Neural-network predictions (not simulated directly)

crystal & symmetry & functional & formation energy from the elements [eV/atom] \\
\hline
Sb$_{2}$SBr$_{4}$ & P1, triclinic & ML-r2SCAN+rVV10 & -0.6 \\
ErAl$_{12}$ & Imma, orthorhombic & ML-r2SCAN & -0.1 \\